Within ML-r2SCAN+rVV10 with HSE06 band edges, hexagonal Ti(10-10) on top of orthorhombic In4Se3(010) (remark: this method failed a lab check) is found to have an electron injection barrier of 0.05 eV.
P63/mmc Ti(10-11) on Im-3 IrP3(100) was studied in ML-r2SCAN+rVV10 with HSE06 band edges (remark: this method failed a lab check), where its electron injection barrier equals 1.02 eV.
Immm Ti3B4(001) on R-3m RbPrSe2(10-14) was studied in ML-r2SCAN+rVV10 with HSE06 band edges (remark: this method failed a lab check; 4f levels left out), where its electron injection barrier equals 0.14 eV.
Within ML-r2SCAN+rVV10 with HSE06 band edges, rhombohedral Ni3S2(10-11) on top of monoclinic La2Si2O7(011) (remark: this method failed a lab check) is found to have an electron injection barrier of 4.55 eV.
Within ML-r2SCAN+rVV10 with HSE06 band edges, I4/mcm Hf2Si(001) on P63/mmc InSe(0001) (remark: this method failed a lab check) is found to have an electron injection barrier of 0.61 eV.
hexagonal WN(0001) on top of orthorhombic ScAlN2(100) [wurtzite (11-20)] was studied in ML-r2SCAN+rVV10 with HSE06 band edges (remark: this method failed a lab check), where its electron injection barrier equals 1.76 eV.
Within ML-r2SCAN+rVV10 with HSE06 band edges, TaN(10-10) (P-6m2) on top of orthorhombic Cd2GeAs4(001) (remark: this method failed a lab check) is found to have an electron injection barrier of 0.65 eV.
oP10-CrB4(100) on top of rhombohedral AlF3(11-20) was studied in ML-r2SCAN+rVV10 with HSE06 band edges (remark: this method failed a lab check), where its electron injection barrier equals 3.21 eV.
Within ML-r2SCAN+rVV10 with HSE06 band edges, C2/m Hf2Te(001) on I4/mmm Bi2O2Se(103) (remark: this method failed a lab check) is found to have an electron injection barrier of -0.60 eV.
Within ML-r2SCAN+rVV10 with HSE06 band edges, monoclinic Pt3Si(110) on top of cubic BaSe(100) (remark: this method failed a lab check) is found to have an electron injection barrier of 1.00 eV.
Within ML-r2SCAN+rVV10 with HSE06 band edges, tetragonal Mo2N(001) on top of cubic InP(110) (remark: this method failed a lab check) is found to have an electron injection barrier of 0.46 eV.
P4/mmm MnPd(001) on Fm-3m HfO2(110), fit 3 was studied in ML-r2SCAN+rVV10 with HSE06 band edges (remark: this method failed a lab check), where its electron injection barrier equals 1.42 eV.